Na2LiTl3Cu2In2S10 [C2] was studied in ML-r²SCAN, where its estimated bandgap equals 0.36 eV.

YMn4Nb2 [P42/mnm] was studied in ML-r²SCAN, where its estimated bandgap equals 0.00 eV.

Within ML-r²SCAN, YBaO2I [#63] is found to have an estimated bandgap of 3.93 eV.

Y3CdInCuAg2 [P4mm] was studied in ML-r2SCAN+rVV10, where its estimated bandgap equals 0.00 eV.